Surrogate-model predictions

Within ML-r²SCAN+rVV10, calcium tungstate (001) with a Ca<sub>3</sub>Ti<sub>2</sub>O<sub>7</sub>(100) overlayer is found to have a work of separation per unit area of 1.08 J/m².